Predictions of a model fitted to DFT for possibly hypothetical materials (not first-principles results):

ML-DFT-r2SCAN predicts that triclinic C12H17BO4S in P-1 (remark: without LO-TO splitting) has a highest Γ-point phonon frequency of 3250 cm-1.
ML-DFT-PBEsol predicts that tetragonal Mg8Ru in I4/mmm has an electrical resistivity at 300 K of 14 μΩ cm.
ML-r²SCAN+rVV10 predicts that CuZn(110) on a Ru-terminated ruthenium monosilicide (111) substrate (remark: this method failed a lab check) has an interface separation energy of 2.8 J/m².
ML-DFT-HSE06 gives glassy Al0.73Si0.21Sc0.06Ox (remark: a learned potential made the glass) a predicted band gap Eg including band-tail states of 5.5 eV.
ML-r²SCAN+U gives monoclinic Ba15Ca3YMo11O45 in P2_1 a mh* of 8 mₑ.
ML-r²SCAN+U gives orthorhombic RaGdFeO4 in Pnma (remark: without LO-TO splitting) a highest Γ-point phonon frequency of 672 cm-1.
ML-r²SCAN+rVV10 gives CaSr2GeI2 in C2/m a formation energy of -1.3 eV per atom.
ML-r²SCAN+rVV10 predicts that MnAl2Si2Ru in P4/mmm has a predicted bandgap energy of 0.0 eV.